Estimates, from a fitted model

# ML-estimated Debye characteristic temperature [K]; ML-estimated formation enthalpy [eV/atom]; ML-estimated melting point [kelvins]; ML-estimated thermal conductivity [W/(cm K)]
Co₂GdPt₂, 250 -0.55 1770 0.203
In3Al (space group Pm-3m), 140 -0.01 495 0.85
LuCo4P2, 420 -0.81 1695 0.050
NSeZr₂, 450 -1.74 2526 0.202
barium pyroarsenate (Ba₂As₂O₇), 300 -2.39 1441 0.0201
Zn0.01Ga0.99As0.99Te0.01, 340 -0.40 1427 0.214
Mn₅O₂₂Si₄Sm₄, 490 -3.01 1770 0.0308
Te₀.₉₂S₀.₀₈, 150 0.00 645 0.0119
Ru₂SnW, 350 -0.12 2056 0.055
NaPd₂Si, 260 -0.54 1228 0.384
Fe₃NaO₁₂Ru₄ (space group Im3̄, No. 204), 520 -1.42 1460 0.053
Mn₃Sb₂, 230 -0.16 1185 0.0277
Ag₄Ni, 240 0.11 1096 1.47
Ti2AlC0.7N0.3, 700 -0.87 2265 0.297
BrFeSe, 180 -0.55 886 0.0333
HO₈Te₂Yb, 360 -1.76 1289 0.0353
BaCuSmTe₃ (space group Cmcm, No. 63), 180 -1.42 1441 0.0092
Ce₇Ir₂.₉₆Co₀.₀₄, 150 -0.61 1125 0.0098
Mg₄Pd₇Sb₆, 230 -0.62 1238 0.282
NiPSc, 530 -1.26 1874 0.068
GaRbSb₂, 180 -0.37 860 0.0157
HfNa₂O₄Sr, 440 -2.94 2060 0.0344
Ge₀.₃₃Sn₀.₆₇Te, 180 -0.30 851 0.0100
Bi₄Rh₃Sc₃, 220 -0.71 1456 0.0337
Fe6Si2C, 490 -0.19 1500 0.105
Pr(RuBi3)4 (space group Im-3), 170 -0.13 1045 0.0156
PbS₄Si₂, 210 -0.68 1038 0.0116
HfNbTaV, 220 -0.07 1949 0.166
AlAu₄Dy, 190 -0.62 1382 0.182
B₄GdIr, 510 -0.66 2272 0.132
AsAuF₈, 170 -1.68 357 0.0146
CoSe₃Ti, 240 -0.87 1288 0.0221